Neural-network predictions for possibly hypothetical materials (not simulated directly):

At the ML-r²SCAN with HSE06 band edges level, β-Ga2O3(-201) contacted by V3Ge (remark: this method failed a lab check) shows a Schottky barrier to the conduction band of -0.1 eV.